Machine-learning estimates, not calculations

ML-estimated r²SCAN+rVV10 gives PtS(101) (P4₂/mmc)/Ba₂HfS₄(001) (I4/mmm) a work of separation of 1.01 J m⁻². ML-estimated r²SCAN+rVV10 gives LaB₆(111) (Pm3̄m)/Ge₂ON₂(100) (Cmc2₁) (remark: this method failed a lab check: work of separation) a work of separation of 2.25 J m⁻². ML-estimated r²SCAN+rVV10 predicts that YMg(100) (Pm3̄m)/Ir₃Si₄(100) (Pnma) has a work of separation of 3.87 J m⁻². ML-estimated r²SCAN+rVV10 gives P-4m2 AlGaAs2(112) [zincblende (110)] on Pnma SrSnO3(001) a work of separation of 1.74 J m⁻². ML-estimated r²SCAN+rVV10 predicts that LaGa₂(0001) (P6/mmm)/Nb(110) (Im3̄m) has a work of separation of 3.49 J m⁻². ML-estimated r²SCAN+rVV10 predicts that LiPb(112̄0) (R3̄m)/MgWO₄(110) (P2/c) (remark: this method failed a lab check: work of separation) has a work of separation of 0.75 J m⁻². ML-estimated r²SCAN+rVV10 gives Ag(111) (Fm3̄m)/CsS(011) (Immm) (remark: this method failed a lab check: work of separation) a work of separation of 0.36 J m⁻². ML-estimated r²SCAN+rVV10 predicts that Ti₅Si₃(0001) (P6₃/mcm)/K₃OI(100) (Pm3̄m) (remark: this method failed a lab check: work of separation) has a work of separation of 1.87 J m⁻². ML-estimated r²SCAN+rVV10 predicts that SrHCl(001) (P4/nmm)/Te₂O₅(001) (P2₁) has a work of separation of 0.35 J m⁻². ML-estimated r²SCAN+rVV10 predicts that Pt₂B(0001) (P6₃/mmc)/ScAl₃(111) (Pm3̄m) has a work of separation of 4.23 J m⁻². ML-estimated r²SCAN+rVV10 predicts that PdGe(111) (Pnma)/PtSe₂(0001) (P3̄m1) has a work of separation of 0.97 J m⁻². ML-estimated r²SCAN+rVV10 gives Pt₂Si₃(0001) (P6₃/mmc)/GaSe(0001) (P6̄m2) (remark: this method failed a lab check: work of separation) a work of separation of 1.06 J m⁻². ML-estimated r²SCAN+rVV10 predicts that Pt(110) (Fm3̄m)/Bi₂TeO₅(100) (Aem2) (remark: this method failed a lab check: work of separation) has a work of separation of 1.25 J m⁻². ML-estimated r²SCAN+rVV10 gives CoGe₂(110) (Cmce)/RbAu(110) (Pm3̄m) (remark: this method failed a lab check: work of separation) a work of separation of 1.12 J m⁻². ML-estimated r²SCAN+rVV10 gives I4/mmm Gd2BiO2(001) on Pm-3m SrHg(100) a work of separation of 2.55 J m⁻². ML-estimated r²SCAN+rVV10 predicts that Ru(101̄1) (P6₃/mmc)/AgTaF₆(001) (P4₂/mcm) (remark: this method failed a lab check: work of separation) has a work of separation of 1.13 J m⁻². ML-estimated r²SCAN+rVV10 predicts that Pnma YF3(101) on P4mm PbTiO3(100) has a work of separation of 0.82 J m⁻². ML-estimated r²SCAN+rVV10 gives HfSi₂(001) (Cmcm)/LaMg₂(110) (Fd3̄m) a work of separation of 2.33 J m⁻². ML-estimated r²SCAN+rVV10 predicts that RuB₂(110) (Pmmn)/Co₂MnSi(110) (Fm3̄m) has a work of separation of 4.22 J m⁻². ML-estimated r²SCAN+rVV10 predicts that Nb(110) (Im3̄m)/V₂MoO₈(010) (Cmm2) (remark: this method failed a lab check: work of separation) has a work of separation of 3.95 J m⁻². ML-estimated r²SCAN+rVV10 predicts that Cd(0001) on TiO2(110) (rutile structure) (remark: this method failed a lab check: a work of adhesion's change between two substrates) has a work of separation of 0.82 J m⁻². ML-estimated r²SCAN+rVV10 predicts that Cu₂S(102) (P4₃2₁2)/MnTe(0001) (P6₃/mmc) has a work of separation of 0.67 J m⁻². ML-estimated r²SCAN+rVV10 predicts that Al(001) in contact with LaScO₃(010) (orthorhombic perovskite structure) (remark: this method failed a lab check: a work of adhesion's change between two substrates) has a work of separation of 1.65 J m⁻². ML-estimated r²SCAN+rVV10 predicts that Cr(110) in contact with V-terminated V₂AlC(0001) (211 MAX structure) (remark: this method has passed no lab check, and failed one on pairs that react) has a work of separation of 5.16 J m⁻².